crystal; space group; system; theory; result
Ra2NCl; R-3m; -; ML-r2SCAN+rVV10; effective mass (holes) 2.79 mₑ
cesium thallium manganese chloride CsTlMnCl4; P2_1/m, no. 11; -; ML-r2SCAN+U+rVV10; effective mass (holes) 3.3 mₑ
cadmium beryllium selenide CdBeSe2; P6_3mc, no. 186; carriers: holes; ML-HSE06 with spin-orbit coupling where it matters, averaged at 300 K, over all directions; avg. m_h* at the HSE06 level 0.68 mₑ
silver rhodium fluoride Ag4RhF7; F-43m, no. 216; -; ML-r2SCAN; effective mass (holes) 10.6 mₑ
BaBi3CeFe3O12; R3, no. 146; -; ML-r2SCAN+U; effective mass (holes) 3.9 mₑ
strontium gallium hafnium oxide Sr3Ga2HfO8; P-3m1, no. 164; -; ML-r2SCAN; effective mass (holes) 4.5 mₑ
calcium copper tantalum oxide Ca3CuTa2O9; C2/m, no. 12; -; ML-r2SCAN; effective mass (holes) 2.72 mₑ
potassium lithium zirconium telluride KLiZrTe3; P2_1/m, no. 11; -; ML-r2SCAN+rVV10; effective mass (holes) 0.55 mₑ
Sr4InGa7Te16; C2; -; ML-r2SCAN+rVV10; effective mass (holes) 0.82 mₑ
sodium molybdenum bromide Na3MoBr7; Cm, no. 8; -; ML-r2SCAN+U+rVV10; effective mass (holes) 4.3 mₑ
BH16AuC8N6F18; P2_1/c, no. 14; -; ML-r2SCAN+rVV10; effective mass (holes) 8.7 mₑ
CsNa2O8ScV2; P-3m1, no. 164; -; ML-r2SCAN+rVV10, averaged at 300 K; average hole effective mass 2.99 mₑ
C12H9F4N2O2; Pmc2_1, no. 26; -; ML-r2SCAN+rVV10; effective mass (holes) 9.4 mₑ
Mo2Ni2O16PrSrTi2; P-1, no. 2; -; ML-r2SCAN+U; effective mass (holes) 4.1 mₑ
C20H15Cl2NO; P-1, no. 2; -; ML-r2SCAN+rVV10; effective mass (holes) 9.7 mₑ
Br6NaSb; C2/m, no. 12; -; ML-r2SCAN+rVV10; effective mass (holes) 2.25 mₑ
C12H15ClN2O2S; P-1, no. 2; -; ML-r2SCAN+rVV10; effective mass (holes) 10.3 mₑ
CaLa3GaS7; P63; -; an ML model of a calculation of effective masses (r2SCAN on HSE06's structure, without spin-orbit coupling); average hole effective mass 1.21 mₑ
calcium zinc oxide Ca3ZnO4; I4/mmm, no. 139; carriers: holes; ML-HSE06 with spin-orbit coupling where it matters, averaged at 300 K, over all directions; avg. m_h* at the HSE06 level 1.10 mₑ
barium niobium vanadium oxide Ba5Nb2V6O19; C2/m, no. 12; -; ML-r2SCAN+U; effective mass (holes) 5.9 mₑ
AsIn2LiS2; I-4m2, no. 119; -; ML-r2SCAN+rVV10; effective mass (holes) 0.66 mₑ
GeHf3O8; Pm-3m, no. 221; -; ML-r2SCAN; effective mass (holes) 1.91 mₑ
Zr7H14Br2N2O3; P-1; -; ML-r2SCAN+rVV10; effective mass (holes) 1.48 mₑ
Co3MnSe4; Pmn21; -; ML-r2SCAN+rVV10; effective mass (holes) 2.16 mₑ